These calculated values have been blurred a little, so none is exact.

The short answer is that the approximate r2SCAN+rVV10 with HSE06 band edges band offset CBM(WTeSe) − CBM(ZrSe2) for the 2D heterostructure WTeSe/ZrSe2 is 0.82 eV.
Note that the approximate r2SCAN+rVV10 with HSE06 band edges band offset CBM(MoTeSe) − CBM(CdPSe3) for the 2D heterostructure MoTeSe/CdPSe3 is -0.5 eV.
Next is ZrSe3 on InSe, where approximate r2SCAN+rVV10 with HSE06 band edges puts the band offset CBM(ZrSe3) − CBM(InSe) at -0.6 eV.
The short answer is that the approximate r2SCAN+rVV10 with HSE06 band edges band offset CBM(SnSb2Te4) − CBM(PtSTe) for the 2D heterostructure SnSb2Te4/PtSTe is -0.88 eV.
[approximate r2SCAN+rVV10 with HSE06 band edges] The band offset CBM(HfNCl) − CBM(PtSe2) for the 2D heterostructure HfNCl/PtSe2 is about 0.39 eV.
Result for the 2D heterostructure GaSe/GaGeTe, approximate r2SCAN+rVV10 with HSE06 band edges level, band offset CBM(GaSe) − CBM(GaGeTe): 0.62 eV.
